Estimates, from a fitted model

compound | ML-estimated elastic constant C12 [GPa]
Ce₀.₀₁Eu₀.₉₉O₀.₉₆ = 42.3
Cr₀.₉₅Cu₀.₀₅CoNi = 153
Hf₆Ho₆P₄O₃₁ = 98
CuGa = 76
Nb₀.₂Mo₀.₈ = 156
Sc2Al = 58
Ga₀.₆₄Al₀.₁₆Co₆.₃₂W₀.₈₈ = 170
Li₃As₃Y₂ = 29.4
Rb₆OF₄ = 13.0
CaSrBa₆Si₄ = 16.1
RuH4ClO4 = 23.0
LiP3 = 15.0
In0.6Gd0.4AsSe4 = 15.2
RbCaCl3 = 11.2
Tl₅Se₈ [No. 166] = 16.6
TiC₀.₈₁₉B₀.₀₉₁ = 105
Dy₀.₀₃Ho₀.₉₇ = 26.5
PbBe₃ = 41.1
Ca₀.₀₁Mn₀.₉₈Mg₀.₀₁C₀.₉P₀.₁O₃ [No. 167] = 93
Gd₂Co₃Si₃O₁₂ = 89
Ga₄Cd₃Te₉ = 24.0
Ni₂FeGa = 160
SnIF [No. 129] = 18.2
Fe₀.₈Mn₀.₂ = 111